Predictions of a model fitted to DFT:

ML-r²SCAN run on lanthanum niobate (space group P21/c), calculated at 300 K finished: lattice thermal diffusivity = 0.81 mm²/s